These calculated values have been blurred a little, so none is exact.

In the case of Cr in Ru at 450 K, the segregation energy at the deepest site from approximate DFT-r2SCAN is -0.3 eV.
Applied to the Si0.5Ge0.5/Ge(001) heterojunction with an interfacial Ge or Si atom replaced by Sn (1.55 x 10^14 cm^-2) (remark: the alloy is an ordered stand-in), approximate DFT-HSE06 gives the segregation energy (from the interior of Si0.5Ge0.5) as 0.09 eV.
Note on the complex formed by a B vacancy defect and a N-on-B antisite defect in h-boron nitride (remark: the host may rearrange around N_B–v_B(-3); N_B–v_B(-3) may not be converged): transition level above valence band (-2/-3) with approximate PBE0 is 4.79 eV.
System: Si in place of Al or Ga at the interface of Al0.25Ga0.75As on GaAs(001) (1.56×10¹⁴ per cm²); functional: approximate DFT-HSE06; segregation energy (from the interior of Al0.25Ga0.75As): 0.0 eV.
This section concerns Cl migration by the interstitial mechanism in InP (F-43m, zinc-blende, charge +1), whose migration barrier (in all three dimensions) in approximate DFT-HSE06 is 1.97 eV.
The migration barrier (along [1 0 0]) for Pt interstitial migration in monoclinic ordered Hf0.5Zr0.5O2 (Pc, ordered ferroelectric, +2 charge state), according to approximate DFT-r2SCAN, is 2.01 eV.
